Predictions of a model fitted to DFT for materials that may not exist (not first-principles results).

| compound | symmetry | functional | electronic part of the relative permittivity (ε_el) |
|---|---|---|---|
| La2O2Se | P-3m1 | ML-hybrid DFT (HSE06) | 4.94 |
| Sc2Cr2WSeO12 | Pna21 | ML-hybrid DFT (HSE06) | 4.83 |
| Bi2NiTe2O10 | C2 | ML-HSE06, on the structure from r2SCAN | 4.68 |
| magnesium tantalate (MgTa2O6) | P4_2/mnm | ML-HSE06, on the structure from r2SCAN+U | 4.34 |
| ScBaB2As3O11 | Cmc2_1 | ML-hybrid DFT (HSE06) | 3.08 |
| TcCoMnCsCl9 | P1 | ML-r2SCAN+U+rVV10 and HSE06 | 3.36 |
| Bi4As4O11S | P-1 | ML-hybrid DFT (HSE06) | 5.15 |
| La3MgInSe7 | P63 | ML-r2SCAN and HSE06 | 6.97 |